Compound  Symmetry  Method  Valence band maximum below the vacuum level [eV]
(110)-oriented Ba1 K1 P1 surface  P4/nmm  ML-r2SCAN+rVV10  2.35